Estimates for ideal, clean interfaces

Calculations on P42/mnm CrO2(100) on I4/mmm SnF4(001) with estimated r2SCAN+rVV10 (remark: this method failed a lab check: work of separation) yield a work per unit area to separate the interface into two free surfaces of 0.8 J/m^2.
With estimated r2SCAN+rVV10, we obtain for a cubic HfRu(100)/cubic LuMg(100) stack a work per unit area to separate the interface into two free surfaces of 4.37 J/m^2.
With estimated r2SCAN+rVV10, we obtain for a B2 VTc(111)/orthorhombic V2B3(010) stack a work per unit area to separate the interface into two free surfaces of 5.14 J/m^2.
With estimated r2SCAN+rVV10, we obtain for a hexagonal thulium(10-11)/hexagonal terbium(0001) stack a work per unit area to separate the interface into two free surfaces of 2.04 J/m^2.
With estimated r2SCAN+rVV10, we obtain for P63/mmc Mg(0001) on Fm-3m LaMg3(111) a work per unit area to separate the interface into two free surfaces of 1.53 J/m^2.
Calculations on a film of yttrium(0001) on thorium dioxide (111) with estimated r2SCAN+rVV10 (remark: this method failed a lab check: a work of adhesion's change between two substrates) yield a reversible work per unit area to separate the interface into two free surfaces of 1.37 J/m^2.
Calculations on a monoclinic titanium monoxide (001)/cubic ScPt(111) stack with estimated r2SCAN+rVV10 yield a work per unit area to separate the interface into two free surfaces of 2.18 J/m^2.
With estimated r2SCAN+rVV10, we obtain for an orthorhombic copper germanium telluride (010)/rhombohedral bismuth selenide (0001) stack (remark: this method failed a lab check: work of separation) a work per unit area to separate the interface into two free surfaces of 0.24 J/m^2.
With estimated r2SCAN+rVV10, we obtain for Pm-3m MgAu(111) on Pm-3m VIr3(111) a work per unit area to separate the interface into two free surfaces of 2.94 J/m^2.
Calculations on Pmmn Cu3Sn(100) on I4/mmm TiH2(101) with estimated r2SCAN+rVV10 yield a work per unit area to separate the interface into two free surfaces of 1.71 J/m^2.
With estimated r2SCAN+rVV10, we obtain for a FeB-type zirconium monogermanide (001)/orthorhombic silicon diselenide (010) stack (remark: this method failed a lab check: work of separation) a work per unit area to separate the interface into two free surfaces of 0.52 J/m^2.
Calculations on a hexagonal LaCu2(10-11)/D022 NbGa3(112) stack with estimated r2SCAN+rVV10 yield a work per unit area to separate the interface into two free surfaces of 2.56 J/m^2.
With estimated r2SCAN+rVV10, we obtain for I4/mcm Fe2B(211) on P63/mmc Ti(10-10) a work per unit area to separate the interface into two free surfaces of 5.18 J/m^2.
Calculations on an orthorhombic Pd3S(111)/fcc lead(111) stack with estimated r2SCAN+rVV10 yield a work per unit area to separate the interface into two free surfaces of 2.42 J/m^2.
With estimated r2SCAN+rVV10, we obtain for a cubic iridium(111)/β-W(100) stack a work per unit area to separate the interface into two free surfaces of 6.26 J/m^2.
Calculations on a cubic lithium selenide (110)/cubic cesium hexachloroplatinate (110) stack with estimated r2SCAN+rVV10 yield a work per unit area to separate the interface into two free surfaces of 0.24 J/m^2.
With estimated r2SCAN+rVV10, we obtain for a hexagonal ruthenium(0001)/rhombohedral Ti5Al2C3(0001) stack a work per unit area to separate the interface into two free surfaces of 5.5 J/m^2.
Calculations on a cubic scandium trialuminide (100)/orthorhombic titanium digermanide (111) stack with estimated r2SCAN+rVV10 yield a work per unit area to separate the interface into two free surfaces of 2.06 J/m^2.
With estimated r2SCAN+rVV10, we obtain for a L12 HfIr3(100)/cubic TmAu(110) stack a work per unit area to separate the interface into two free surfaces of 4.25 J/m^2.
With estimated r2SCAN+rVV10, we obtain for a film of copper(001) on zirconium monosilicide (111) (remark: this method has passed no lab check, and failed one on pairs that react) a reversible work per unit area to separate the interface into two free surfaces of 2.87 J/m^2.
With estimated r2SCAN+rVV10, we obtain for a monoclinic tantalum triselenide (001)/tetragonal tantalum arsenide (001) stack a work per unit area to separate the interface into two free surfaces of 2.7 J/m^2.
Calculations on R-3c Zr3O(0001) on Pnma GeS(100) with estimated r2SCAN+rVV10 (remark: this method failed a lab check: work of separation) yield a work per unit area to separate the interface into two free surfaces of 2.97 J/m^2.
Calculations on a cubic Sc3InN(100)/tetragonal CoGa3(100) stack with estimated r2SCAN+rVV10 yield a work per unit area to separate the interface into two free surfaces of 2.66 J/m^2.
Calculations on a tetragonal pentavanadium trisilicide (101)/orthorhombic CaTi2O4(010) stack with estimated r2SCAN+rVV10 yield a work per unit area to separate the interface into two free surfaces of 2.37 J/m^2.